Machine-learning estimates for real and hypothetical materials

When AlIr8Sn3TaV3 [Pnma] is calculated with ML-DFT-r2SCAN, the largest principal plasma frequency is 3.23 eV.